At the ML-DFT-r2SCAN level, the (01-15) surface plane of LaZr2Co9 (No. 166) shows an E_surf of 1.91 J/m². At the ML-r2SCAN+rVV10 with HSE06 band edges level, titanium(0001) on an ilmenite-type zinc metatitanate (0001) substrate shows an n-type Schottky barrier height of 0.71 eV. At the ML-r2SCAN+rVV10, from the Fermi surface level, Ta2Si3Te12Pb15W6 (No. 139) shows a ⟨ħω_p⟩ of 1.67 eV. According to ML-DFT-r2SCAN, YPt4Ga3 (No. 166) has a formation energy from the elements of -0.88 eV atom⁻¹.